Estimated by a model fitted to DFT

Task: estimate the ML-estimated r2SCAN+rVV10 result for the Ni (111)–scheelite-structured CaWO4 (001) interface (remark: this method failed a lab check: a work of adhesion's change between two substrates).
Answer: work of separation 0.92 J m-2

Q: What does ML-estimated r2SCAN+rVV10 give for Rh (111) [Fm-3m]/SiO2 (100) [I-42d] (remark: this method failed a lab check: work of separation)?
A: The work of separation is 2.04 J m-2.

Q: What does ML-estimated r2SCAN+rVV10 give for SrPd5 (10-10) [P6/mmm]/K2O (111) [Fm-3m] (remark: this method failed a lab check: work of separation)?
A: The work of separation is 0.99 J m-2.

Q: What does ML-estimated r2SCAN+rVV10 give for Ir3Ge7 (110) [Im-3m]/Cu2O (110) [Pn-3m] (remark: this method failed a lab check: work of separation)?
A: The work of separation is 2.22 J m-2.

Task: estimate the ML-estimated r2SCAN+rVV10 result for Sc2Te3 (001) [Fddd]/As2S3 (010) [P2_1/c].
Answer: work of separation 0.41 J m-2

Q: What does ML-estimated r2SCAN+rVV10 give for Co2MnSi (110) [Fm-3m]/Bi (0001) [R-3m]?
A: The work of separation is 1.3 J m-2.

Task: estimate the ML-estimated r2SCAN+rVV10 result for P6/mmm TaB2(0001) on R-3m KPrO2(10-14) (remark: this method failed a lab check: work of separation).
Answer: work of separation 1.21 J m-2

Task: estimate the ML-estimated r2SCAN+rVV10 result for Ti3InN (100) [Pm-3m]/Ir3Ge7 (100) [Im-3m].
Answer: work of separation 3.18 J m-2